Note: every value here is a machine-learned estimate of the named method's result; none was calculated or measured. Some random noise has been added.

The entry for a pair of adjacent defects in SiGe (F-43m) comprising the Ga-on-Ge substitution and the Sc_Ge substitutional defect records the ML-estimated HSE06 binding energy (neutral pair relative to its separate neutral parts, positive if bound) as about 0.3 eV.
For a system consisting of the In(101)/Nb-ended aluminium diboride-type NbB2(0001) stack with a sheet density of 4.0e14 F atoms per cm² between the layers (remark: not checked against measurements), the ML-estimated r2SCAN relaxed work of separation is 1.7 J/m2.
The ML-estimated r2SCAN relaxed adhesion energy (work per area to split the interface, minimized over which surface keeps the impurity) for the TiAl(101)/Hf-ended orthorhombic perovskite-type SrHfO3(010) junction incorporating Ti impurities at 8.0e14 cm⁻² (remark: not checked against measurements) is 1.41 J/m2.
Entry for one Ru atom in an interstitial position at the Si(110) face beneath a layer of Na (remark: an idealized interface): ML-estimated r2SCAN best-site segregation energy = -1.8 eV.
For the relaxed separation energy per unit area for CrB-type NbB(111) coated with Zn(0001), with C at an areal density of 8.5 nm^-2 at the boundary (remark: this method has passed no lab check, and failed one on pairs that react), the ML-estimated r2SCAN+rVV10 value is 0.9 J/m².
Based on ML-estimated r2SCAN+rVV10, the interfacial work of separation for Cu(001)/Mo2C(111) (ζ-Fe2N structure) with B at 8.2 atoms per nm² between film and substrate (remark: this method has passed no lab check, and failed one on pairs that react) is estimated at about 3.68 J/m².
Applied to Co on the Si sublattice directly beside Li at an interstitial site in zircon, ZrSiO4, ML-estimated HSE06 gives the neutral complex binding energy as 5.37 eV.
